Values estimated by a neural network

We ran ML-r²SCAN+rVV10 on TlLaSe$_2$ in Pm (T = 300 K) and found that its isotopically pure lattice thermal conductivity is 1.28 W m-1 K-1.

We ran ML-r2SCAN on SrCeAgSe2P in Cmcm (at 300 K) and found that its isotopically pure lattice thermal conductivity is 2.01 W m-1 K-1.

When InAsSe$_3$ in R-3 is calculated with ML-r²SCAN+rVV10, the average lattice thermal conductivity κ$_L$ at room temperature without isotope scattering (Boltzmann transport equation, r2SCAN) is 1.73 W m-1 K-1.

When LaTlTe$_3$ in C2/m (T = 300 K) is calculated with ML-r²SCAN+rVV10, the isotopically pure lattice thermal conductivity is 0.49 W m-1 K-1.

We ran ML-r²SCAN+rVV10 on MgGa$_2$TeSe$_3$ in P1 (T = 300 K) and found that its isotopically pure lattice thermal conductivity is 6.3 W m-1 K-1.

We ran ML-r2SCAN on MgIn$_2$GeN$_4$ in Pmn2$_1$ (temperature: 300) and found that its average lattice thermal conductivity κ$_L$ at room temperature without isotope scattering (Boltzmann transport equation, r2SCAN) is 48 W m-1 K-1.

We ran ML-r²SCAN+rVV10 on Bi2O2S in Pnnm and found that its average lattice thermal conductivity κ$_L$ at room temperature without isotope scattering (Boltzmann transport equation, r2SCAN) is 1.86 W m-1 K-1.

We ran ML-r2SCAN on Cd$_2$Si$_2$AsP$_3$ in C2 (T = 300 K) and found that its isotopically pure lattice thermal conductivity is 10.6 W m-1 K-1.

When Na$_4$ThS$_4$ in C2/m (T = 300 K) is calculated with ML-r²SCAN+rVV10, the isotopically pure lattice thermal conductivity is 2.26 W m-1 K-1.

We ran ML-r2SCAN on Cs6Rb6Mg5Bi6Sb8 in I4122 and found that its average lattice thermal conductivity κ$_L$ at room temperature without isotope scattering (Boltzmann transport equation, r2SCAN) is 0.39 W m-1 K-1.

We ran ML-r²SCAN+rVV10 on RbSc$_5$Te$_8$ in C2/m (T = 300 K) and found that its isotopically pure lattice thermal conductivity is 1.00 W m-1 K-1.

We ran ML-r2SCAN on Mg$_2$NbPd$_3$Sb$_3$ in Cc and found that its average lattice thermal conductivity κ$_L$ at room temperature without isotope scattering (Boltzmann transport equation, r2SCAN) is 4.9 W m-1 K-1.

We ran ML-r2SCAN on Zn3Cd9Te4O8 in P-1 (temperature: 300) and found that its average lattice thermal conductivity κ$_L$ at room temperature without isotope scattering (Boltzmann transport equation, r2SCAN) is 1.40 W m-1 K-1.

When La$_3$SbO$_3$ in C2/m (T = 300 K) is calculated with ML-r2SCAN, the isotopically pure lattice thermal conductivity is 2.53 W m-1 K-1.

We ran ML-r²SCAN+rVV10 on Na2S in Pnma (at 300 K) and found that its isotopically pure lattice thermal conductivity is 1.51 W m-1 K-1.

We ran ML-r2SCAN on Pr$_3$YO$_6$ in R-3 and found that its average lattice thermal conductivity κ$_L$ at room temperature without isotope scattering (Boltzmann transport equation, r2SCAN) is 9.2 W m-1 K-1.

We ran ML-r2SCAN on RbIn(SO3)2 in Pnma (at 300 K) and found that its isotopically pure lattice thermal conductivity is 0.85 W m-1 K-1.

When CrPO4 in Pnma (at 300 K) is calculated with ML-r²SCAN+U, the isotopically pure lattice thermal conductivity is 18.5 W m-1 K-1.

We ran ML-r2SCAN on Ca$_2$BN$_2$Cl in Pbca (T = 300 K) and found that its isotopically pure lattice thermal conductivity is 2.41 W m-1 K-1.

We ran ML-r²SCAN+rVV10 on ZnBe$_3$Te$_4$ in R3m (T = 300 K) and found that its isotopically pure lattice thermal conductivity is 30.4 W m-1 K-1.

We ran ML-r2SCAN on Zr$_3$Ga$_2$TeO$_{11}$ in Pna2$_1$ (T = 300 K) and found that its isotopically pure lattice thermal conductivity is 2.89 W m-1 K-1.

We ran ML-r2SCAN on ZnAl$_4$P$_4$Se in R3m (T = 300 K) and found that its isotopically pure lattice thermal conductivity is 22.4 W m-1 K-1.

When NaAl2TaN4 in P-3m1 is calculated with ML-r²SCAN+rVV10, the average lattice thermal conductivity κ$_L$ at room temperature without isotope scattering (Boltzmann transport equation, r2SCAN) is 29.0 W m-1 K-1.

When Ba$_2$PbO$_3$ in P-1 (temperature: 300) is calculated with ML-r2SCAN, the average lattice thermal conductivity κ$_L$ at room temperature without isotope scattering (Boltzmann transport equation, r2SCAN) is 1.27 W m-1 K-1.

When BaSr$_2$(PO$_4$)$_2$ in R-3m (T = 300 K) is calculated with ML-r2SCAN, the isotopically pure lattice thermal conductivity is 1.87 W m-1 K-1.

We ran ML-r2SCAN on K$_2$LiVO$_4$ in Pbca and found that its average lattice thermal conductivity κ$_L$ at room temperature without isotope scattering (Boltzmann transport equation, r2SCAN) is 0.78 W m-1 K-1.

When Sr$_2$CdIrO$_6$ in P1 (T = 300 K) is calculated with ML-r2SCAN, the isotopically pure lattice thermal conductivity is 2.24 W m-1 K-1.

We ran ML-r2SCAN on CsKCdSnTe$_4$ in C2/c (temperature: 300) and found that its average lattice thermal conductivity κ$_L$ at room temperature without isotope scattering (Boltzmann transport equation, r2SCAN) is 0.275 W m-1 K-1.

When Cs$_9$In$_4$As$_7$ in P-1 (temperature: 300) is calculated with ML-r2SCAN, the average lattice thermal conductivity κ$_L$ at room temperature without isotope scattering (Boltzmann transport equation, r2SCAN) is 0.251 W m-1 K-1.

When CuPtF$_6$ in P-1 (T = 300 K) is calculated with ML-r²SCAN+U, the isotopically pure lattice thermal conductivity is 4.0 W m-1 K-1.

We ran ML-r2SCAN on Al2CrO4 in I-4 (at 300 K) and found that its isotopically pure lattice thermal conductivity is 11.8 W m-1 K-1.

We ran ML-r2SCAN on BaNb$_5$CoO$_{15}$ in P3 (T = 300 K) and found that its isotopically pure lattice thermal conductivity is 2.61 W m-1 K-1.